These calculated values have been blurred a little, so none is exact

Calculations on the Ga_As-O_As pair in zinc-blende GaAs with approximate HSE06 yield a charge transition level (0/-1) below the conduction band minimum of 0.23 eV.